Estimates, from a fitted model

ML-estimated cell parameter c [Å]:
HgS<sub>2</sub> (I4/mmm, #139): 8.69
SnEuAs (P4/nmm, #129): 8.43
SrFe<sub>1.78</sub>As<sub>2</sub>Ni<sub>0.22</sub> (I4/mmm, #139): 13.17
Ir<sub>2</sub>CeMg<sub>3</sub>O<sub>9</sub> (P6<sub>3</sub>/mmc, #194): 9.59
GaZnY<sub>3</sub>S<sub>7</sub> (P6<sub>3</sub>, #173): 6.24
P-3m1 Nd2O2CS2: 9.68
I4/mmm YNi2CO2: 9.35
GaCdNd (P-62m, #189): 4.230
MnPd<sub>2.11</sub>Pt<sub>2.89</sub>P (P4/mmm, #123): 6.75
CuMgSm (P6<sub>3</sub>/mmc, #194): 4.752
K<sub>2</sub>SnAs<sub>2</sub>Se<sub>6</sub> (P-3, #147): 9.68
R32 ErAl3Gd4O12: 11.46
HoMn<sub>6</sub>Sn<sub>5.52</sub>Mo<sub>0.48</sub> (P6/mmm, #191): 9.19
CeN<sub>2</sub> (I4/mmm, #139): 8.42
RuCa<sub>3</sub>AgO<sub>6</sub> (R-3c, #167): 12.06
Hg<sub>3</sub>Tm (P6<sub>3</sub>/mmc, #194): 5.53